Approximate values: calculated results with some random noise added.

If approximate hybrid DFT (HSE06) is used for the nitrogen-strontium pair (N_O–Sr_Hf) in hafnium oxide (Pca2₁), the resulting transition level ε(−1/−2) measured from the VBM is 3.0 eV.
The transition level ε(+2/+1) measured from the VBM obtained with approximate PBE0 for substitutional yttrium on the germanium site (Y_Ge) in quartz-type germanium dioxide (remark: Y_Ge can rearrange into a lower defect; the host may rearrange around Y_Ge(+1); the host may rearrange around Y_Ge(+2); a lower state of Y_Ge(+2) may be missing) is 0.49 eV.
System: v_Rh-mediated Zn_Rh diffusion in fcc rhodium; functional: approximate DFT (r2SCAN); vacancy formation energy: 2.00 eV.
For lanthanum oxychloride/zirconium diselenide bilayer, we find the approximate r2SCAN+rVV10 with HSE06 band edges conduction-band edge of LaOCl above that of ZrSe₂ to be 3.1 eV.
For GaAs0.4375Sb0.5625/AlAs0.9375Sb0.0625 on InP(110), approximate HSE06+SOC gives the valence-band edge of GaAs₀.₄₃₇₅Sb₀.₅₆₂₅ above that of AlAs₀.₉₃₇₅Sb₀.₀₆₂₅ as 0.88 eV.
With exchange and correlation described by approximate DFT (r2SCAN), the grain boundary segregation free energy for Zr dissolved in Ru at 850 K is -0.6 eV.
In the case of Se in place of Ge or Si at the interface of Ge on Si(110) (1.59×10¹⁴ per cm²), the partition energy ΔE_part (in Ge relative to in Si) from approximate hybrid DFT (HSE06) is -0.31 eV.
